Estimates, from a fitted model

Columns: ML-estimated band-gap energy [eV]; ML-estimated Young's modulus [GPa]; ML-estimated formation enthalpy [eV/atom]
Cs2NaScF6: 9.21, 53, -3.6
V3Y0.4Bi0.6Pb3O12: 2.65, 68, -2.1
Li3Y0.85Gd0.15O4: 4.26, 130, -2.5
NdSbPd (F-43m): 0.30, 101, -1.2
PrErSe3: 1.60, 79, -2.1
HoPdBr5: 1.95, 20.9, -1.4
CeYTe3 (#62): 0.72, 60, -1.7
TlGdS2: 2.19, 63, -1.7